Throughout this document, values are a machine-learned model's estimates of what the named functional would produce, not calculations or measurements. Some random noise has been added.

ML-estimated HSE06 puts the pairing energy for neutral defects (positive means attraction) for a C–Se defect pair (C_{O}–Se_{O}) in rutile germania at about 0.96 eV.
The dopant segregation energy obtained with ML-estimated r2SCAN for interstitial B at the buried interface of Zr2Ag-covered Ge(001) (remark: an idealized interface) is -3.94 eV.
Note on a Pt interstitial defect next to a Sc interstitial defect (Pt_i–Sc_i) in gallium antimonide (GaSb): association energy for neutral defects (energy cost of separating the pair) with ML-estimated HSE06 is 1.28 eV.
Q: What is the ML-estimated HSE06 Eb (positive if bound) for neutral defects for a Pd–Sb defect pair (Pd_Si–Sb_Si) in Si-I? A: about 1.6 eV.
In the case of one B atom in an interstitial position at the Si(111) face beneath a layer of Zr2Cu (remark: an idealized interface), the segregation energy (negative when the best interface site is more stable than a site inside the semiconductor) from ML-estimated r2SCAN is -4.05 eV.
The predicted Eb (neutral defects, energy cost of separating the pair) for H on O's site next to interstitial vanadium in cubic Y2O3 (Ia-3), using ML-estimated HSE06, is 1.6 eV.
Result for the dopant-decorated vacancy Al2ZnV in diamond cubic silicon (remark: all defects neutral), ML-estimated HSE06 level, total vacancy-dopant binding energy: about 3.9 eV.
When Nb at a substitutional site complexed with interstitial Zr in Si is treated with ML-estimated HSE06, the E$_{bind}$ for neutral pair from neutral constituents (positive = bound) is 1.6 eV.
In the ML-estimated HSE06 description of the Au–Li complex (Au_i–Li_i) in cassiterite (SnO2), the pair binding energy (energy released on pairing) for neutral pair from neutral constituents is about 1.3 eV.
Within the ML-estimated HSE06 approximation, the binding energy E_b (positive means attraction) for neutral defects for a complex of Au on the Ge site and Pd on the Ge site in rutile germanium oxide (P4_2/mnm) takes the value about 1.0 eV.
The bulk-to-interface segregation energy for Co at an interstitial site at an interface site in the Pt5Ga3/Si(001) stack (remark: an idealized interface), according to ML-estimated r2SCAN, is about -1.47 eV.
The total neutral-cluster binding energy that ML-estimated HSE06 assigns to a vacancy whose nearest neighbours include one Ga and three C in diamond-cubic Ge is 1.2 eV.
For HfN(001) covered first with 6.2 atoms/nm² of F and then with Sn(100) (remark: not checked against measurements), the ML-estimated r2SCAN work of adhesion (energy per area to part the interface into relaxed surfaces, leaving the impurity where the energy is lower) is 0.25 J/m^2.
For the binding energy of the added interstitial for a dopant-vacancy complex of composition B3V in Si after capturing an extra Fe atom between lattice sites (remark: all defects neutral), the ML-estimated HSE06 value is about 2.9 eV.
ML-estimated r2SCAN interface segregation energy for Mg substituting for Si at the interface of Si(001) with an overlayer of Zr2Cu (remark: an idealized interface): -3.60 eV.
This section concerns the Cu3Au(111)/Al-ended Ti2AlN(0001) stack with N at 8.1 atoms per nm² between the layers (remark: this method has passed no lab check, and failed one on pairs that react), whose relaxed interfacial work of separation in ML-estimated r2SCAN+rVV10 is 2.05 J/m^2.
